Surrogate-model predictions

ML-r2SCAN run on Ge, Se_Ge with a neighbouring V_Ge [-1], diamond-cubic finished: migration barrier = 1.22 eV
ML-predicted r2SCAN run on HfO2, As on O moving with a neighbouring V_O with charge -1, monoclinic finished: rate-limiting migration barrier = 3.25 eV
ML-predicted HSE06 run on Y2O3 (Ia-3), vacancy-mediated S diffusion, bixbyite, on O's site, paired with a vacancy of O, charge -2 finished: activation energy for migration = 3.1 eV
ML-predicted r2SCAN run on MoS2 (P63/mmc), Sb migration by the interstitial mechanism, bulk 2H, charge +3 finished: energy barrier for diffusion (excluding formation) = 1.47 eV
ML-predicted HSE06 run on TiO2, Re(i) in the +4 charge state, anatase finished: migration enthalpy = 2.05 eV
surrogate HSE06 run on AlAs, Co(i)(+1), zinc-blende finished: long-range migration barrier = 0.69 eV
surrogate r2SCAN run on orthorhombic YF3, +2 state of interstitial Be atoms finished: migration enthalpy = 0.86 eV
estimated r2SCAN run on GaSb (F-43m), Ga-site Ca with an adjacent Ga vacancy with charge -4, zinc-blende finished: hopping barrier for long-range diffusion = 2.11 eV
ML-r2SCAN run on BAs (F-43m), Sb interstitial with charge -1, zinc-blende finished: energy barrier for diffusion (excluding formation) = 1.65 eV
ML-r2SCAN run on bulk 2H-WSe2, Pd(i), q = 0 finished: migration barrier = 1.06 eV
estimated r2SCAN run on TaC, substitutional Ag on the C sublattice diffusing with a C vacancy, rock-salt finished: migration barrier = 4.13 eV
ML-predicted r2SCAN run on ZnTe (F-43m), interstitially diffusing P with charge +1, zinc-blende finished: hopping barrier for long-range diffusion = 0.56 eV